Calculated results with some random noise added

With approximate hybrid DFT (HSE06), we obtain for interstitial phosphorus diffusion in ordered zinc-blende SiGe (F4̄3m) (1+ charge state) a migration energy (Em) for three-dimensional transport of 1.04 eV. Calculations on interstitial iron diffusion in corundum alumina (R3̄c) (3+ charge state, unpaired electrons: 1) with approximate hybrid DFT (HSE06) (remark: 1 of the search's elastic bands or relaxations gave no result, which could hide a lower path; If the spin changes on the way, to 3 unpaired electrons, the barrier in r2SCAN in the smaller cell could be as low as 3.35 eV; If the spin changes on the way, to 5 unpaired electrons, the barrier in r2SCAN could be as low as 2.87 eV; In HSE06 the form with 5 unpaired electrons is 0.38 eV lower, and its own barrier is 2.80 eV) yield an energy barrier for migration along [0 0 1] of 3.7 eV. Calculations on S migration by the interstitial mechanism in GeO2 (P3121) (α-quartz, charge 0) with approximate DFT (r2SCAN) yield an energy barrier for migration along [0 0 1] of 1.1 eV. Calculations on interstitial nickel diffusion in orthorhombic disilicon dinitride oxide (Cmc2₁) (neutral charge state) with approximate hybrid DFT (HSE06) yield an energy barrier for migration along [0 0 1] of 0.56 eV. With approximate hybrid DFT (HSE06), we obtain for oxygen-vacancy-assisted migration of oxygen-site sulfur in bixbyite yttrium oxide (Ia3̄) (2+ charge state) a migration energy (Em) for three-dimensional transport of 3.13 eV. With approximate DFT (r2SCAN), we obtain for interstitial hydrogen diffusion in hexagonal boron nitride (P6₃/mmc) (1- charge state) an Em in the (0 0 1) plane of 0.88 eV. Calculations on Ti migration by the interstitial mechanism in SnO2 (P42/mnm) (rutile, charge +3, unpaired electrons: 1) with approximate DFT (r2SCAN) (remark: At the lowest form or the saddle a carrier is only weakly bound, and spreads over much of the supercell) yield an energy barrier for migration along [0 0 1] of 0.48 eV. With approximate DFT (r2SCAN), we obtain for interstitial zirconium diffusion in bulk 2H-molybdenum disulfide (P6₃/mmc) (2+ charge state, unpaired electrons: 2) (remark: r2SCAN's barrier changed by -0.22 eV from the smaller supercell to the larger, so it may not be converged in the cell's size; The lowest form's or the saddle's largest moves, in the smaller cell and then in HSE06, add up to over 0.8 Å, so HSE06's value is less sure) an Em in the (0 0 1) plane of 1.6 eV.